Surrogate-model predictions

At the estimated r²SCAN+rVV10 level, a bcc Mo(111)/trigonal HfTe₂(0001) stack shows an interfacial work of separation of 1.5 J m⁻².

According to estimated r²SCAN+rVV10, I-42d AgInTe2(110) on F-43m TbNiSb(110) has an interfacial work of separation of 1.4 J m⁻².

According to estimated r²SCAN+rVV10, a trigonal PtSe₂(0001)/monoclinic Y₂SiO₅(201̄) stack (remark: this method failed a lab check: work of separation) has an interfacial work of separation of 0.4 J m⁻².

According to estimated r²SCAN+rVV10, a tetragonal ZnGa₂Se₄(100)/tetragonal WO₃(001) stack has an interfacial work of separation of 0.2 J m⁻².

At the estimated r²SCAN+rVV10 level, R-3m PdCoO2(0001) on R3m MoS2(0001) (remark: this method failed a lab check: work of separation) shows an interfacial work of separation of 2.5 J m⁻².